| compound | symmetry | theory | remark | result |
|---|---|---|---|---|
| CuCo₂FeCr₈S₁₈ | #160 | ML-hybrid DFT (HSE06) | - | predicted bandgap 0.00 eV |
| WAg₂Se₄ (2L) | - | ML-r²SCAN+rVV10 | this method failed a lab check | interlayer separation energy 0.280 J/m² |
| BaSrLaNbO6 | P222 | ML-DFT (r2SCAN) | - | mh 4.3 m_0 |
| B₃₁.₈Ca₁₁.₇Al₃.₃O₃₁.₄N₂₁.₉ glass | - | ML-r²SCAN with HSE06's shift | a learned potential made the glass; this method failed a lab check | predicted optical band gap Eg from the Tauc plot 5.00 eV |